Estimates for ideal, clean interfaces

| Formula | Theory | Remark | Separation work [J m⁻²] |
|---|---|---|---|
| P-6m2 WC(10-11) on Fd-3m YRh2(100) | ML-r2SCAN+rVV10 | - | 3.9 |
| hexagonal Ta₅N₆(101̄0)/tetragonal CuBS₂(101) interface | ML-r2SCAN+rVV10 | this method failed a lab check: work of separation | 2.7 |
| orthorhombic V₂C(010)/orthorhombic Fe₃C(010) interface | ML-r2SCAN+rVV10 | - | 5.3 |
| orthorhombic Au₂O₃(110)/cubic SrF₂(110) interface | ML-r2SCAN+rVV10 | - | 1 |
| Fm-3m YH2(111) on Pm-3m ZrRh3(111) | ML-r2SCAN+rVV10 | - | 2.7 |
| TiSi₂(001) (Cmcm)/cubic Na(100) interface | ML-r2SCAN+rVV10 | - | 0.8 |
| hexagonal ZrB₂(101̄1)/orthorhombic Ca₂Si(100) interface | ML-r2SCAN+rVV10 | this method failed a lab check: work of separation | 1.6 |
| Pm-3m CuAu3(111) on Fm-3m Ir(110) | ML-r2SCAN+rVV10 | - | 3.5 |
| hexagonal Ni₃N(0001)/cubic Na₂S(111) interface | ML-r2SCAN+rVV10 | this method failed a lab check: work of separation | 0.8 |
| Cmc21 K2S3(100) on P2/c ScNbO4(110) | ML-r2SCAN+rVV10 | - | 0.6 |
| tetragonal Cr₅B₃(101)/cubic YbIn(110) interface | ML-r2SCAN+rVV10 | - | 3.3 |
| orthorhombic PtGeSe(010)/cubic MgO(100) interface | ML-r2SCAN+rVV10 | - | 0.5 |
| tetragonal In(110)/orthorhombic CaTi₂O₄(021) interface | ML-r2SCAN+rVV10 | - | 2 |
| tetragonal TaNi₂(112)/tetragonal Ba₂OTe(001) interface | ML-r2SCAN+rVV10 | this method failed a lab check: work of separation | 1 |
| hexagonal Hf(101̄1)/cubic Co₂MnSn(100) interface | ML-r2SCAN+rVV10 | - | 4.9 |
| tetragonal NbAs(001)/tetragonal LaCuOS(001) interface | ML-r2SCAN+rVV10 | this method failed a lab check: work of separation | 2.5 |